Machine-learning estimates, not calculations

Formula & Space group & Case & Method & Remark & Result \\
\hline
HfO2 & Pca21 & Ta on Hf's site next to interstitial Fe & surrogate DFT-HSE06 & shallow levels aren't counted & transition level (5+/4+) above E_v 0.88 eV \\
InP & - & Cd-Fe pair (Cd_In–Fe_In) & estimated DFT-HSE06 & - & pair binding energy ((Cd_In–Fe_In)′′ from Cd_In′ + Fe_In′, positive means attraction) -0.31 eV \\